Estimated by a model fitted to DFT

Formula & Method & Remark & Work of separation [J/m²] \\
\hline
Heusler Co₂MnSn (100)/hexagonal AuSn (10-10) interface & ML-r2SCAN+rVV10 & - & 2.72 \\
hexagonal Tm (0001)/A15 Cr₃Si (111) interface & ML-r2SCAN+rVV10 & - & 3.86 \\
orthorhombic ScGe₂ (021)/antifluorite Rh₂P (110) interface & ML-r2SCAN+rVV10 & - & 2.74 \\
fcc Pt (100)/hexagonal Cr₂AlC (0001) interface & ML-r2SCAN+rVV10 & - & 5.89 \\
cubic NdB₆ (111)/orthorhombic Ca₂Si (100) interface & ML-r2SCAN+rVV10 & this method failed a lab check: work of separation & 1.01 \\
interface between CoAl (110) and ReO₃ (110) & ML-r2SCAN+rVV10 & this method has passed no lab check, and failed one on pairs that react & 1.26 \\
tetragonal PaAs₂ (001)/trigonal Nd₂O₂Se (0001) interface & ML-r2SCAN+rVV10 & this method failed a lab check: work of separation & 1.02 \\
Fd-3m HfMo2(100) on P6/mmm NbB2(0001) & ML-r2SCAN+rVV10 & - & 5.42 \\
orthorhombic AlGaN₂ (100) [wurtzite (11-20)]/rhombohedral BaSnF₆ (10-10) interface & ML-r2SCAN+rVV10 & - & 1.87 \\
I4/mcm Pt3Ge(211) on P4/mmm NbIr(101) & ML-r2SCAN+rVV10 & - & 4.32 \\
rhombohedral Ti₂O₃ (11-20)/fcc Cu (110) interface & ML-r2SCAN+rVV10 & - & 1.53 \\
P63/mmc Os(0001) on P6422 TaSi2(10-10) & ML-r2SCAN+rVV10 & - & 4.14 \\
hexagonal Cr₂AlC (0001)/cubic Ba₃SnO (111) interface & ML-r2SCAN+rVV10 & - & 2.32 \\
fluorite-type PrH₂ (110)/tetragonal MnF₂ (110) interface & ML-r2SCAN+rVV10 & this method failed a lab check: work of separation & 1.42 \\
C2/m As2Te3(001) on Pnnm FeAs2(010) & ML-r2SCAN+rVV10 & - & 0.54 \\
fcc Ni (110)/cubic V₃Sb (110) interface & ML-r2SCAN+rVV10 & - & 5.39 \\
interface between Ce (001) and ZnO (10−10) & ML-r2SCAN+rVV10 & this method failed a lab check: a work of adhesion's change between two substrates & 2.19 \\
cubic AlP (111)A/cubic GaAs (111)B interface & ML-r2SCAN+rVV10 & - & 2.7 \\
cubic LaRu₂ (110)/trigonal BaSb₂O₆ (10-11) interface & ML-r2SCAN+rVV10 & this method failed a lab check: work of separation & 2.48 \\
rhombohedral Sb₂Te₂Se (0001)/orthorhombic TaVO₅ (101) interface & ML-r2SCAN+rVV10 & - & 0.22 \\
cubic ZnS (110)/cubic K₂Pt (110) interface & ML-r2SCAN+rVV10 & - & 0.84 \\
tetragonal PdHg (101)/orthorhombic SrSi₆N₈ (100) interface & ML-r2SCAN+rVV10 & this method failed a lab check: work of separation & 1.47 \\
AlB2-type YSi₂ (10-10)/hexagonal Hf (10-10) interface & ML-r2SCAN+rVV10 & - & 3.33 \\
orthorhombic ScGe₂ (010)/cubic ScAl₃ (100) interface & ML-r2SCAN+rVV10 & - & 2.5 \\
tetragonal Zr₅Te₄ (110)/tetragonal K₂MgH₄ (001) interface & ML-r2SCAN+rVV10 & this method failed a lab check: work of separation & 0.61 \\
hexagonal BN (0001)/trigonal SnS₂ (0001) interface & ML-r2SCAN+rVV10 & - & 0.31 \\
MAX-phase V₂GaC (0001)/orthorhombic Ti₉Se₂ (010) interface & ML-r2SCAN+rVV10 & - & 3.65 \\
cubic LuMg (100)/scheelite-type CaZnF₄ (101) interface & ML-r2SCAN+rVV10 & this method failed a lab check: work of separation & 2.89 \\
cubic CaSe (100)/hexagonal K₃As (0001) interface & ML-r2SCAN+rVV10 & - & 0.3 \\
R-3m KNdTe2(10-14) on R-3c GaBO3(10-11) & ML-r2SCAN+rVV10 & - & 1.1 \\
tetragonal CoPt (001)/1T-PtTe₂ (0001) interface & ML-r2SCAN+rVV10 & - & 1.89 \\
orthorhombic LaRh (010)/orthorhombic Bi₂TeO₅ (100) interface & ML-r2SCAN+rVV10 & this method failed a lab check: work of separation & 1.02 \\